# Machine-learning estimates for materials that may not exist (not calculations)

[ML-r2SCAN+rVV10 with HSE06 band edges] tetragonal NdSF(001)/cubic InP(110) stack (remark: 4f levels left out): valence offset (film less substrate) = -1.50 eV